Neural-network predictions for known or invented materials:

Q: What does an ML model of a dielectric-dependent hybrid + SOC give for barium titanate/CaHf0.25Sn0.75O3 grown on SrTiO3(001) (remark: this method failed a lab check)?
A: The hole barrier from the first layer into the second layer is 1.08 eV.

Q: What does ML-r²SCAN+U+rVV10 give for SnP2AlO6 (C2/m)?
A: The modulus of rigidity is 28.0 GPa.

Task: estimate the ML-r²SCAN with HSE06's shift result for glassy Y2O3–SiO2–Al2O3 (28.6 mol% Y2O3, 49.6 mol% SiO2, 21.8 mol% Al2O3) (remark: a learned potential made the glass; this method failed a lab check).
Answer: predicted Tauc-plot optical bandgap 6.18 eV

Task: estimate the ML-r²SCAN+rVV10 result for monoclinic MgGa2F8 (C2/m) (remark: without LO-TO splitting).
Answer: highest Γ-point phonon frequency 669 cm^-1

Task: estimate the ML-r²SCAN+rVV10 result for Rb2B4Se7 (P31c).
Answer: bulk elastic modulus 19.4 GPa

Q: What does ML-r²SCAN with HSE06 band edges give for the interface between tantalum and 3C-SiC(001) (remark: this method failed a lab check)?
A: The n-SBH is 0.27 eV.

Q: What does ML-GGA-PBEsol give for orthorhombic Pt3Ru2V3 (Immm)?
A: The intrinsic resistivity at 300 K is 36.2 μΩ-cm.

Task: estimate the ML-r²SCAN result for Sr4HfTi3O12 (Cmmm).
Answer: conduction-band effective mass 0.72 m_e